Estimated by a model fitted to DFT

* AgAlSe2(110) [I-42d]/MgAl2C2(10-11) [P-3m1]: ML-estimated r²SCAN+rVV10 work per unit area to separate the interface into two free surfaces 0.7 J m-2
* AlInP2(112) [P-4m2] [zincblende (110)]/MoO3(100) [Pnma]: ML-estimated r²SCAN+rVV10 work per unit area to separate the interface into two free surfaces 0.6 J m-2